Properties predicted by machine learning

We ran ML-r2SCAN on SrCaPt2(10-12) [#187] and found that its r2SCAN-calculated hydrogen adsorption energy ΔE_H is -0.68 eV.
When Fe4Pt(10-1) [#11] is calculated with ML-RPBE, the *OOH adsorption energy ΔE from RPBE is 2.78 eV.
We ran ML-RPBE on Mg3Zn2Ga3(001) [#63] and found that its RPBE-calculated nitrogen adsorption energy ΔE_N* is 0.14 eV.
We ran an ML model of the study of adsorption in HSE06+D4 (starting from r2SCAN's structures) on Nb4GeC2N(20-21) [#187] and found that its HSE06+D4 adsorption energy of oxygen is -1.37 eV.